These calculated values have been blurred a little, so none is exact

formula	symmetry	case	theory	remark	result
AlN	-	silicon-titanium pair (Si_Al–Ti_Al)	approximate hybrid DFT (HSE06)	-	association energy (Si_Al• + Ti_Al• ⇌ (Si_Al-Ti_Al)••, positive if bound) -0.88 eV
MgO	-	Heᵢ diffusion, net charge 0	approximate DFT (r2SCAN)	-	three-dimensional migration energy 1.08 eV
C-type Y₂O₃	-	silicon-hydrogen pair (Si_Y–Hᵢ)	approximate hybrid DFT (HSE06)	Si_Y–H_i(-2) has rearranged away from the named sites; some electrons of Si_Y(-2) may be the host's own	association energy (Fermi level at the conduction band minimum, positive if bound) -0.55 eV
monoclinic HfO₂	#14	fluorine-nitrogen pair (F_O–N_O)	approximate hybrid DFT (HSE06)	-	association energy (F_O• + N_O•••• ⇌ (F_O-N_O)•••••, positive if bound) -0.86 eV